According to ML-r2SCAN+rVV10 and r2SCAN, InPS₃Se (P1, triclinic) has a peak electromechanical coupling k² of the shear thickness mode of 2.4 %. According to ML-r²SCAN, Mg4Cu7Bi6 (Im-3m) has a Poisson coefficient of 0.367.